Rough figures, taken from calculations and perturbed at random

formula	symmetry	case	functional	remark	result
polar orthorhombic HfO2	Pca2_1, No. 29	C-on-O substitution (CO)	approximate HSE06	-	transition level above valence band (+2/+1) 3.29 eV
corundum Al2O3	-	Ni_i diffusion, 2+ charge state, unpaired electrons: 2	approximate r2SCAN	By the program's test, r2SCAN's top is a crossing of two electronic states, and not a smooth saddle	migration barrier (in all three dimensions) 2.53 eV